Approximate values: calculated results with some random noise added.

Next is Ga$_{\mathrm{Si}}$-K$_{\mathrm{i}}$ in alpha-quartz silica (P3$_2$21), where approximate DFT-HSE06 puts the complex binding energy for neutral defects (positive means attraction) at about 6.96 eV.
Within approximate DFT-HSE06, the complex binding energy for neutral defects (positive means attraction) for Y on Hf's site next to Y on Hf's site in HfO2 (Pca21) comes to 0.43 eV.
The approximate DFT-HSE06 prediction for the complex binding energy for neutral defects (positive means attraction) of Ga$_{\mathrm{Zr}}$-Y$_{\mathrm{Zr}}$ in monoclinic zirconia (P2$_1$/c) (remark: the host may rearrange around Ga_Zr–Y_Zr(0)) is about 1.62 eV.
For the complex binding energy for neutral defects (positive means attraction) for O$_{\mathrm{N}}$-O$_{\mathrm{N}}$ in wurtzite aluminum nitride, the approximate DFT-HSE06 value is 1.5 eV.
Estimated complex binding energy for neutral defects (positive means attraction) for V$_{\mathrm{O}}$-H$_{\mathrm{i}}$ in rutile germanium dioxide (remark: the atom fills the vacancy) (approximate DFT-HSE06): 1.47 eV.
As for O on S's site next to a vacancy of Mo in 2H-MoS2 (P63/mmc), the complex binding energy for neutral defects (positive means attraction) with approximate DFT-HSE06 comes out at about 0.28 eV.
For La$_{\mathrm{Zr}}$-Sc$_{\mathrm{Hf}}$ in ordered Hf$_{0.5}$Zr$_{0.5}$O$_2$ (Pc, ordered alloy phase), we find the approximate DFT-HSE06 complex binding energy for neutral defects (positive means attraction) to be 1.03 eV.
The table lists the approximate DFT-HSE06 complex binding energy for neutral defects (positive means attraction) for F$_{\mathrm{O}}$-Si$_{\mathrm{Sc}}$ in cubic scandium oxide (Ia-3) as 1.09 eV.
